Machine-learning estimates, not calculations

## Cmcm HfGe2(010) on I41/a CaMoO4(001)
ML-r2SCAN+rVV10 results
remark: this method failed a lab check: work of separation
work of separation (WoS): 1.73 J m⁻²

## tetragonal Ti5Si4(100) on top of hexagonal MoC(10-10)
ML-r2SCAN+rVV10 results
work of separation (WoS): 4.41 J m⁻²

## tetragonal CuInS2(110) on top of trigonal Se(10-10)
ML-r2SCAN+rVV10 results
work of separation (WoS): 0.29 J m⁻²

## orthorhombic BaCu2Se2(001) on top of cubic AlSb(110)
ML-r2SCAN+rVV10 results
work of separation (WoS): 0.97 J m⁻²

## cubic HgF2(111) on top of cubic Ge(111)
ML-r2SCAN+rVV10 results
work of separation (WoS): 1.86 J m⁻²

## cubic Co2FeAl(110) on top of tetragonal AlInAs2(001) [zincblende (100)]
ML-r2SCAN+rVV10 results
remark: this method failed a lab check: work of separation
work of separation (WoS): 1.82 J m⁻²

## cubic ScAl3(111) on top of cubic ScPd3(111)
ML-r2SCAN+rVV10 results
work of separation (WoS): 3.69 J m⁻²

## Mg(0001)/TaN-terminated Ta2N(−12−11) (ε-Fe2N type) interface
ML-r2SCAN+rVV10 results
remark: this method has passed no lab check, and failed one on pairs that react
interfacial cleavage energy: 2.54 J m⁻²

## P21/m Ir4Si5(001) on Fm-3m Ir(110)
ML-r2SCAN+rVV10 results
work of separation (WoS): 5.23 J m⁻²

## P21/m Ir4Si5(100) on F-43m AlSb(110)
ML-r2SCAN+rVV10 results
remark: this method failed a lab check: work of separation
work of separation (WoS): 1.39 J m⁻²

## C2/m NbSb2(10-1) on Im-3m K(100)
ML-r2SCAN+rVV10 results
work of separation (WoS): 1.23 J m⁻²

## Ce(111)/Ti-terminated TiB2(0001) (aluminium diboride type) interface
ML-r2SCAN+rVV10 results
remark: this method has passed no lab check, and failed one on pairs that react
interfacial cleavage energy: 3.12 J m⁻²

## hexagonal Nb5N6(0001) on top of orthorhombic GeSe(100)
ML-r2SCAN+rVV10 results
remark: this method failed a lab check: work of separation
work of separation (WoS): 1.78 J m⁻²

## hexagonal MoN(11-20) on top of orthorhombic Zn2PN3(100)
ML-r2SCAN+rVV10 results
remark: this method failed a lab check: work of separation
work of separation (WoS): 2.21 J m⁻²

## cubic TiC(100) on top of orthorhombic Cs2P3(111)
ML-r2SCAN+rVV10 results
remark: this method failed a lab check: work of separation
work of separation (WoS): 0.47 J m⁻²

## orthorhombic CdP2(010) on top of tetragonal Zr3GeO8(001)
ML-r2SCAN+rVV10 results
work of separation (WoS): 0.64 J m⁻²

## tetragonal HfH2(101) on top of cubic CsPbF3(100)
ML-r2SCAN+rVV10 results
remark: this method failed a lab check: work of separation
work of separation (WoS): 0.73 J m⁻²

## I4/mcm SrS2(112) on C2/m MgV2O6(001)
ML-r2SCAN+rVV10 results
work of separation (WoS): 0.72 J m⁻²

## P42/mnm RuO2(110) on Fm-3m ThGe(100)
ML-r2SCAN+rVV10 results
work of separation (WoS): 3.15 J m⁻²

## cubic TbMg(100) on top of cubic ThP(100)
ML-r2SCAN+rVV10 results
work of separation (WoS): 1.85 J m⁻²

## rhombohedral ZnPtF6(01-12) on top of orthorhombic BiVO4(010)
ML-r2SCAN+rVV10 results
work of separation (WoS): 0.77 J m⁻²

## cubic Ta3Al2C(110) on top of tetragonal AlInP2(112) [zincblende (110)]
ML-r2SCAN+rVV10 results
remark: this method failed a lab check: work of separation
work of separation (WoS): 2.3 J m⁻²

## tetragonal SrO2(001) on top of orthorhombic Ag3PSe4(110)
ML-r2SCAN+rVV10 results
work of separation (WoS): 0.32 J m⁻²

## orthorhombic TaB(111) on top of orthorhombic YCrO3(001)
ML-r2SCAN+rVV10 results
remark: this method failed a lab check: work of separation
work of separation (WoS): 2.69 J m⁻²